Estimated by a model fitted to DFT

ML-estimated DFT-r2SCAN run on rhombohedral alumina (#167), migration of the Ag interstitial, corundum, charge state 0 finished: migration barrier = 1.3 eV